Machine-learning estimates, not calculations

{"formula": "V2C(010)/MgTa2O6(101) stack", "xc": "surrogate r2SCAN+rVV10", "remark": "this method failed a lab check: work of separation", "work of separation [J/m²]": 2.05}
{"formula": "Si(111)/K2PdCl6(111) stack", "xc": "surrogate r2SCAN+rVV10", "work of separation [J/m²]": 1.57}
{"formula": "Ni3Sn4(100)/CaGeN2(001) stack", "xc": "surrogate r2SCAN+rVV10", "remark": "this method failed a lab check: work of separation", "work of separation [J/m²]": 1.97}
{"formula": "MgPd(110)/Ga2Te5(100) stack", "xc": "surrogate r2SCAN+rVV10", "remark": "this method failed a lab check: work of separation", "work of separation [J/m²]": 1.2}
{"formula": "Zn(0001)/Li2AgSb(110) stack", "xc": "surrogate r2SCAN+rVV10", "remark": "this method failed a lab check: work of separation", "work of separation [J/m²]": 0.97}
{"formula": "RbTmO2(0001)/YOF(0001) stack", "xc": "surrogate r2SCAN+rVV10", "work of separation [J/m²]": 0.21}
{"formula": "CoSn(10-10)/Ag(110) stack", "xc": "surrogate r2SCAN+rVV10", "work of separation [J/m²]": 2.55}
{"formula": "MnAl(001)/AlB2-type YSi2(11-20) stack", "xc": "surrogate r2SCAN+rVV10", "work of separation [J/m²]": 2.83}